Crystal & Space group & System & Theory & Remark & Result \\
\hline
(001) Ni$_{4}$Fe$_{2}$Y$_{9}$Sr$_{3}$Te$_{20}$ surface & C2/m, #12 & - & ML-PBEsol & - & surface energy 0.39 J/m2 \\
Y2(SO4)3 & C2/c & neutral O vacancy, O-rich & ML-r2SCAN & - & formation energy 2.81 eV \\
Pr2Ti2SiO9 & Ia-3 & - & ML-r2SCAN & 4f levels left out & predicted band gap 2.85 eV \\
(010) In$_{2}$AuHg surface & Cmcm, #63 & - & an ML model of the study of adsorption in HSE06 (starting from r2SCAN's structures) & - & adsorption energy of H by HSE06 0.45 eV \\
Ga$_{3}$RuZr$_{3}$ & C2/m, #12 & - & ML-r2SCAN+rVV10 & - & formation energy -0.67 eV/atom \\
IrAgCa & Imma, #74 & - & ML-r2SCAN & without LO-TO splitting & highest zone-center phonon frequency 241 cm-1 \\
C$_{14}$H$_{18}$Cl$_{2}$P$_{2}$NiS$_{2}$ & P2$_{1}$/c, #14 & - & ML-r2SCAN+rVV10 & - & mean electron effective mass 14.2 m_e \\
Al–Si–Ga–P–O glass (13.9 at.% Al, 12.9 at.% Si, 4.6 at.% Ga, 4.3 at.% P and 64.3 at.% O) & - & - & ML-r2SCAN with HSE06's shift & a learned potential made the glass; this method failed a lab check & predicted Tauc gap 5.67 eV \\
Al$_{2}$Ru$_{3}$Si$_{3}$ & P-1, #2 & P$_{\mathrm{Si}}$, in the growth that favours it most & ML-r2SCAN with HSE06 band edges & further charges may be stable & formation energy with Fermi level in mid gap 1.01 eV \\
crystalline Ti3Ru on amorphous HfO2 & - & - & ML-r2SCAN & a learned potential made the glass & unrelaxed work of separation 4.19 J/m² \\
(201) Hf$_{3}$GeO$_{8}$ surface & P-4m2, #115 & - & ML-r2SCAN & - & surface energy 1.53 J/m2 \\
CrPS$_{4}$ & I-4, #82 & - & ML-evGW0 & - & predicted band gap 2.64 eV \\
SnIn$_{2}$TeO$_{8}$ & Cmmm, #65 & - & ML-DD-r2SCANH with spin-orbit coupling & - & predicted band gap 3.45 eV \\
P4/nmm Bi2OS2(001) on F-43m BeS(110) & - & - & ML-r2SCAN+rVV10 & this method failed a lab check & work of separation 0.29 J/m² \\
C$_{4}$H$_{6}$N$_{6}$O$_{5}$ & Cmm2, #35 & - & ML-HSE06 & - & predicted band gap 3.76 eV \\
amorphous Si81Ti14Sr5 oxide & - & - & an ML model of a learned potential & - & density 2.39 g/cm³ \\
(100) MoCa$_{3}$N$_{4}$ surface & C2/c, #15 & from the bulk band edges & ML-r2SCAN & - & ionization energy 3.35 eV \\
La4Y2Cu3Sn6 & P-3m1 & - & ML-r2SCAN & - & mean linear thermal expansion at 300 K 12.5 ppm/K \\
BaZn & P63/mmc & - & ML-r2SCAN+rVV10 & - & shear modulus 5.7 GPa \\
(100) Mg$_{4}$P$_{2}$Te surface & I-42d, #122 & - & ML-r2SCAN & - & ionization energy 5.09 eV \\
cubic LaZn(100) on rock-salt MgO(100) & - & - & ML-r2SCAN+rVV10 with HSE06 band edges & this method failed a lab check & electron barrier 2.88 eV \\
Ge–Sc–O glass (27.9 at.% Ge, 6.5 at.% Sc and 65.6 at.% O) & - & - & an ML model of a learned potential & - & density 3.42 g/cm³ \\
Al$_{6}$PtIr$_{5}$ & Cmmm, #65 & - & ML-r2SCAN & - & plasma frequency 4.96 eV \\
ML PtSe$_{2}$ supported on PtTe & - & - & ML-r2SCAN+rVV10 & - & unrelaxed work of separation 0.35 J/m² \\
RaLiAs & P6$_{3}$/mmc, #194 & - & ML-evGW0 & - & predicted band gap 1.71 eV \\
MnBa$_{2}$Se$_{3}$ & Cmcm, #63 & - & ML-r2SCAN+rVV10 & - & mean linear thermal expansion at 300 K 14.8 ppm/K \\
Sc–La–O glass (28 at.% Sc, 12 at.% La and 60 at.% O) & - & - & ML-r2SCAN+rVV10 & a learned potential made the glass & Young's modulus 114 GPa \\
Ra2Ir3O8 & C2/m & - & ML-r2SCAN & - & hole mass 3.06 m_e \\
(110) RuAgCaF$_{6}$ surface & P4$_{2}$nm, #102 & - & ML-r2SCAN & - & surface energy 0.45 J/m2 \\
SrSc$_{2}$P$_{2}$O$_{8}$F$_{2}$ & P2$_{1}$2$_{1}$2$_{1}$, #19 & - & ML-r2SCAN & - & electronic permittivity 2.94 \\
NbF$_{2}$ & R3m, #160 & - & ML-r2SCAN+U+rVV10 & - & mean electron effective mass 4.9 m_e \\
SrSi8 & R-3m & (01-15) surface & ML-r2SCAN & - & surface energy 1.09 J/m2 \\